Approximate values from a learned model for materials that may not exist (not calculations).

1. HfGe on GaN(0001): ML-r²SCAN with HSE06 band edges (remark: this method failed a lab check) Schottky barrier Φn 0.7 eV
2. BiNbO4 (space group C2/c), (010) surface: ML-r²SCAN+rVV10 E_vac − E_VBM 6.8 eV
3. C2PaV (space group Pmma): ML-DFT (r2SCAN) r2SCAN plasma frequency 3.1 eV
4. monolayer α-In2Se3 (octahedral In down) on Re(0001): ML-r²SCAN+rVV10 unrelaxed work of separation W_sep 2.9 J m⁻²
5. Ir3Zn (space group P-6m2), Ir diffusion via vacancies, path: the easiest: ML-r²SCAN on a learned potential's paths migration energy 2.1 eV
6. Fm-3m Mg2Sn(110) on Fm-3m TbAs(100): ML-r²SCAN+rVV10 (remark: this method failed a lab check) W_sep 0.9 J m⁻²
7. Al0.75Ga0.25N/Mg0.1875Zn0.8125O heterojunction on GaN(0001): ML-HSE06 + SOC (remark: this method failed a lab check) valence band step from Mg0.1875Zn0.8125O to Al0.75Ga0.25N -0.3 eV
8. rock-salt MgO(100)/orthorhombic K2S3(100) junction, fit 2: ML-r²SCAN+rVV10 (remark: this method failed a lab check) W_sep 0.3 J m⁻²
9. C2/m TaAs2(20-1) on P-3m1 SrMg2As2(0001): ML-r²SCAN+rVV10 with HSE06 band edges (remark: this method failed a lab check) Schottky barrier Φn 1.2 eV
10. orthorhombic dicalcium germanide, interstitial H atom (H_i), in the growth that favours it most: ML-r²SCAN with HSE06 band edges (remark: further charges may be stable) defect formation energy at mid-gap 0.6 eV
11. Al0.875Ga0.125As0.9375Sb0.0625/AlP on GaAs(001): ML-HSE06 + SOC (remark: this method failed a lab check) conduction band step from Al0.875Ga0.125As0.9375Sb0.0625 to AlP -0.5 eV
12. amorphous GeAsSeS (atomic ratio Ge:As:Se:S = 31:19:43:7): ML-r²SCAN+rVV10 (remark: a learned potential made the glass) gravimetric density 4.4 g/cm^3